Compound; Space group; Functional; Shear elastic modulus [GPa]
RuNb3Be3Gd5; P63/mcm, no. 193; ML-r²SCAN; 30.2
CaSi4O9; Ama2, no. 40; ML-r²SCAN; 48.6
Co4SrSb12; R3m, no. 160; ML-r²SCAN; 50
RuSr11; Immm, no. 71; ML-r²SCAN; 7.4